Estimates, from a fitted model

# ML-estimated Vickers hardness H_V [GPa]; ML-estimated melting point [kelvin]
AuO4, 2.76 500
Hf₃Ba₆GeO₁₄, 7.3 2100
Cu₁.₆₃Fe₁.₃₇Sn, 3.63 1100
Y5Al2Te2, 3.93 1800
Ir0.1Rh0.9, 1.20 2100
Co₂Al₃, 10.2 1600
Hf₀.₉Er₀.₁ (No. 194), 2.28 2200
Au₂SnSc, 2.13 1400